A fitted model's guesses:

- orthorhombic SnZr (Pnnm), (2 1 0) facet: ML-DFT (r2SCAN) WF 4.18 eV
- rhombohedral Na₂TaNbO₆ (R3): ML-r2SCAN+rVV10 static k value 29.1
- cubic HfRu (100) grown on orthorhombic cobalt monoboride (210): ML-r2SCAN+rVV10 (remark: this method failed a lab check) separation work 4.73 J m⁻²
- Ru2NbO6 (Cmmm): ML-DFT (r2SCAN) G 99 GPa